Machine-learning estimates, not calculations

{"formula": "3C-SiC", "sg": "F-43m, #216", "case": "lithium interstitial adjacent to a silicon vacancy defect", "xc": "surrogate HSE06", "binding energy (positive if they attract) (Fermi level at the valence band's top) [eV]": 0.93}
{"formula": "zincblende SiGe", "case": "lithium interstitial adjacent to a silicon vacancy defect, chemically ordered alloy", "xc": "ML-HSE06", "binding energy (positive if they attract) (Fermi level at mid-gap) [eV]": 0.97}
{"formula": "alpha-Al2O3", "sg": "R-3c", "case": "Sn on Al's site next to interstitial Na", "xc": "surrogate HSE06", "binding energy (positive if they attract) (Sn_Al(+1) + Na_i(+1) → Sn_Al–Na_i(+2)) [eV]": -0.35}
{"formula": "monoclinic HfO2", "case": "cadmium on the hafnium site adjacent to barium on the hafnium site", "xc": "surrogate HSE06", "remark": "shallow levels aren't counted", "transition level above valence band (-2/-3) [eV]": 2.43}
{"formula": "diamond cubic Si", "sg": "Fd-3m", "case": "Sb on Si's site next to Se on Si's site", "xc": "ML-HSE06", "binding energy (positive if they attract) (Sb_Si(+1) + Se_Si(0) → Sb_Si–Se_Si(+1)) [eV]": 0.65}
{"formula": "HfZrO4", "sg": "Pc, #7", "case": "hydrogen interstitial adjacent to beryllium on the hafnium site, chemically ordered alloy", "xc": "surrogate HSE06", "binding energy (positive if they attract) (Be_Hf(+1) + H_i(+1) → Be_Hf–H_i(+2)) [eV]": 0.78}
{"formula": "cubic diamond (C)", "case": "substitutional vanadium adjacent to substitutional sulfur", "xc": "ML-HSE06", "binding energy (positive if they attract) (Fermi level at mid-gap) [eV]": 2.38}
{"formula": "rutile SnO2", "sg": "P42/mnm", "case": "P on Sn's site next to a vacancy of Sn", "xc": "ML-predicted HSE06", "binding energy (positive if they attract) (P_Sn(+1) + v_Sn(-3) → P_Sn–v_Sn(-2)) [eV]": 2.23}
{"formula": "α-quartz SiO2", "sg": "P3221, #154", "case": "hafnium on the silicon site adjacent to barium on the silicon site", "xc": "ML-HSE06", "remark": "shallow levels aren't counted", "transition level above valence band (+2/+1) [eV]": 0.51}
{"formula": "α-quartz GeO2", "sg": "P3121, #152", "case": "native oxygen interstitial adjacent to a potassium interstitial", "xc": "ML-predicted HSE06", "binding energy (positive if they attract) (K_i(+1) + O_i(0) → K_i–O_i(+1)) [eV]": 0.45}